Output of a DFT surrogate (not calculations)

[ML-DFT-r2SCAN] Sr2LaZr2Mn4Pt3 in No. 63: plasma frequency = 1.94 eV
[ML-DFT-r2SCAN] Nd14Lu7CuNiOs14 in No. 160: plasma frequency = 2.03 eV
[ML-DFT-r2SCAN] MgCdGe6P4 in No. 115: plasma frequency = 1.33 eV
[ML-DFT-r2SCAN] Ba2SrLa2 in No. 2: plasma frequency = 1.39 eV
[ML-r²SCAN+rVV10, from the Fermi surface] Sr3Zr2C2 in No. 11: mean plasma frequency = 2.17 eV
[ML-DFT-r2SCAN] ErZn2Pt in No. 225: r2SCAN plasma frequency = 5.49 eV
[ML-DFT-r2SCAN] Sc4MnPt5 in No. 123: plasma frequency = 5.82 eV
[ML-DFT-r2SCAN] Ni5PtAl6 in No. 65: plasma frequency = 6.51 eV
[ML-DFT-r2SCAN] NbPt9Cu2 in P4/mmm: plasma frequency = 4.19 eV
[ML-DFT-r2SCAN] ZrFeSn2 in No. 55: plasma frequency = 2.22 eV
[ML-DFT-r2SCAN] NaLa3Ag4 in No. 123: plasma frequency = 4.10 eV
[ML-DFT-r2SCAN] Zr4Au2B in No. 227: plasma frequency = 1.77 eV
[ML-DFT-r2SCAN] MnRu in No. 51: plasma frequency = 3.98 eV
[ML-DFT-r2SCAN] Hf2AuZn16 in No. 160: plasma frequency = 3.88 eV
[ML-DFT-r2SCAN] Cu8Sn2Te2As3Se in No. 160: plasma frequency = 3.63 eV
[ML-DFT-r2SCAN] P3Ga2Al3 in Cmcm: plasma frequency = 2.92 eV
[ML-DFT-r2SCAN] Fe3RhPt in No. 65: plasma frequency = 4.96 eV
[ML-DFT-r2SCAN] Rh3Pt2B2 in C2/m: plasma frequency = 4.64 eV
[ML-DFT-r2SCAN] Sr2Zn3In5 in P-4m2: plasma frequency = 4.98 eV
[ML-DFT-r2SCAN] Ca4La2Zn15Ga3 in No. 72: plasma frequency = 3.36 eV
[ML-DFT-r2SCAN] Dy2Ru2Be in No. 71: plasma frequency = 3.86 eV
[ML-DFT-r2SCAN] Hf3Co5B2 in No. 127: plasma frequency = 2.67 eV
[ML-r²SCAN, from the Fermi surface] Zr2Al3C4 in No. 194: mean plasma frequency = 3.76 eV
[ML-r²SCAN, from the Fermi surface] KBaTa2Se6 in F-43m: mean plasma frequency = 1.99 eV